These calculated values have been blurred a little, so none is exact

Crystal & Space group & Case & Theory & Remark & Migration barrier (in all three dimensions) [eV] \\
\hline
SiO2 & P3221 & N migration by the interstitial mechanism, α-quartz, charge -1 & approximate r2SCAN meta-GGA & The lowest form's or the saddle's largest moves, in the smaller cell and then in HSE06, add up to over 0.8 Å, so HSE06's value is less sure & 1.31 \\